These calculated values have been blurred a little, so none is exact.

The value we adopt for the approximate r2SCAN meta-GGA energy of segregation per defect of a Σ11(113) grain boundary in Rh with P at interstitial site 1 and H at interstitial site 2 is about -0.27 eV.
As for Cu Σ3(110) twist GB (form 2) with S_i (site 3) + Cu vacancy (tight site), the energy of segregation per defect with approximate r²SCAN (VASP, on a learned potential's structure, coarse mesh) comes out at about -0.80 eV.
For a Σ5(310) grain boundary in Cu with C at interstitial site 1 and substitutional S at the tight site, the energy of segregation per defect at the approximate r²SCAN (Ansatz, relaxing) level of theory is -0.3 eV.
The energy of segregation per defect that approximate r²SCAN (VASP, on a learned potential's structure, coarse mesh) assigns to the Ru (10-13) grain boundary (structure 2) with substitutional S at the tight site is -1.84 eV.
System: the Mo Σ5(310) GB with C_i (site 1) + O_i (site 2) + C_Mo (tight site); functional: approximate HSE06 (Ansatz, on a learned potential's structure, coarse mesh); energy of segregation per defect: -1.9 eV.
In this work, the energy of segregation per defect for a Σ5(310) grain boundary in Mo with S in hole 1 and S in hole 3 at the approximate r²SCAN (VASP, on a learned potential's structure, cutoff ev: 450, mesh ang: 32, semicore: True) level is about -2.18 eV.
Our approximate LDA (Quantum ESPRESSO, on a learned potential's structure) estimate of the energy of segregation per defect for the Ir Σ9(114) GB with P and H interstitials at sites 1 and 3, respectively is about -0.77 eV.
Here the energy of segregation per defect for the Ru(10-11) GB with B_i at site 1 and B_i at site 3 is given by approximate r2SCAN meta-GGA as about -1.69 eV.
Approximate LDA (VASP, on a learned potential's structure, mesh ang: 32) puts the energy of segregation per defect for a Σ13(320) grain boundary in Rh with B in hole 1 at -0.90 eV.
Method: approximate r²SCAN (Ansatz, on a learned potential's structure, mesh ang: 32); property: energy of segregation per defect; structure: a Σ17(410) grain boundary in Cu with its roomy atom taken out; value: about 0.13 eV.
Note that the approximate r²SCAN (VASP, on a learned potential's structure, cutoff ev: 450, mesh ang: 32) energy of segregation per defect for a Σ11(113) copper boundary with its compressed lattice site occupied by S solute is about 0.14 eV.
Modelling the Rh Σ11(113) GB with N segregated to interstitial site 1 in a 2× supercell with approximate HSE06 (Ansatz, on a learned potential's structure, mesh ang: 24), one finds that the energy of segregation per defect is about -0.56 eV.
The value we adopt for the approximate HSE06 (Ansatz, on a learned potential's structure, mesh ang: 24) energy of segregation per defect of the W Σ3(112) grain boundary with Si substituted at the tight site is -0.11 eV.
In the case of a Σ = 5 (210) CSL boundary in Mo containing two vacancies, one each at the spacious site and the tight site, the energy of segregation per defect from approximate r²SCAN (Ansatz, on a learned potential's structure, mesh ang: 32) is about -2.41 eV.
Using approximate r²SCAN (Ansatz, relaxing), we find that the energy of segregation per defect for a Σ11(113) iridium boundary with its compressed lattice site occupied by Si solute is -0.4 eV.
The energy of segregation per defect for a Σ5(310) grain boundary in Cu with a vacancy at the loose site, according to approximate r²SCAN (Ansatz, relaxing), is about -0.26 eV.
For reference, the approximate r2SCAN meta-GGA energy of segregation per defect for a Σ19(331) grain boundary in Rh, second form, with O for its tight atom is about -1.39 eV.
In approximate r2SCAN meta-GGA, the energy of segregation per defect associated with a Σ27(552) grain boundary in Mo with its roomy atom taken out and S for its tight atom is -2.1 eV.
